# Approximate values from a learned model for possibly hypothetical materials

HfAg2 (I4/mmm) by ML-r2SCAN meta-GGA => F_vib(298 K) -51 meV/atom
Mg2MnWO6 (R3) by ML-r2SCAN+U => magnetic moment per atom 0.00 μB per atom
BiSn3Te4 (R-3m) by ML-r2SCAN+rVV10 => resistivity scaling figure of merit ρλ for the best axis 19 ×10⁻¹⁶ Ω m²
Mn4Tl2Se3I18 (P-1) by ML-r2SCAN+SOC => spin splitting of the conduction band 0 meV
TlZn(MoO4)Cl (P2_1/c) by ML-r2SCAN meta-GGA => Debye sound velocity vD 1.7 km s⁻¹
MnAl3CrB4 (Immm) by ML-r2SCAN meta-GGA => stiffness matrix element C33 364 GPa
C2/m MgMoO4(110) on F-43m InSb(110) by ML-r2SCAN+rVV10 with HSE06 band edges => Ec(film) - Ec(substrate) 1.4 eV
Sc7O6N3 (P-31m), neutral missing N atom (v_{N}) by ML-r2SCAN meta-GGA => change in net magnetic moment per vacancy 0.01 μB
LaPd10Bi (Pmmm) by ML-r2SCAN meta-GGA => R at λ = 633 nm 62 %
BaFe3Ge2Ir2O12 (P2_1/c) by ML-r2SCAN+U shifted to the HSE06 gap => ideal solar cell efficiency for a 0.5 μm thick absorber with direct absorption only 16 %
Ca2RhTl3 (P6_3/mmc) by ML-r2SCAN meta-GGA => imaginary part of the dielectric constant due to interband transitions at 0.5 eV 56
SiTePRu (Pmc21) by ML-r2SCAN meta-GGA => Debye temperature (ΘD) 377 K
Be5KO4 (Cmmm) by ML-r2SCAN meta-GGA => cohesive energy per atom 5.3 eV/atom
hexagonal BaAgP(0001) with a hexagonal NbSe2(0001) overlayer by ML-r2SCAN+rVV10 with HSE06 band edges (remark: this method failed a lab check) => p-SBH -0.1 eV
YMgIn3SnN6 (P21) by ML-r2SCAN+SOC => spin-orbit-induced spin splitting in the valence band 0.0 meV
Cd2CoGe2AsP6 (I4/m), at T = 300 K by ML-r2SCAN meta-GGA => % of heat-carrying phonon scattering from 4ph processes 10
YAg11Ni (C2/m), neutral missing Ni atom (v_{Ni}), Ni-rich by ML-r2SCAN meta-GGA => formation energy of the unrelaxed defect 0.7 eV
Ti3Mn4Al (Pc) by ML-r2SCAN meta-GGA => energy of formation including the spin-orbit interaction -0.2 eV/atom
MgB3C2N (C2/c) by ML-r2SCAN+U and HSE06 => highest LO frequency of the IR-active modes 1454 cm^-1
Lu2W3O12 (Pbcn) by ML-r2SCAN shifted to the HSE06 gap => long-wavelength birefringence 0.006
SrY4S6 (Cmcm) by ML-r2SCAN meta-GGA => Ranganathan–Ostoja-Starzewski anisotropy index 0.6
Rb5Hg19 (I4/m) by ML-r2SCAN meta-GGA => avg. Im ε_inter for λ from 800 to 2500 nm 18
MgPdZrC (P4/nmm) by ML-r2SCAN meta-GGA => stiffness matrix element C13 77 GPa
GeLa3O4Cr3 (Amm2) by ML-r2SCAN meta-GGA => cohesive energy per atom 5.7 eV/atom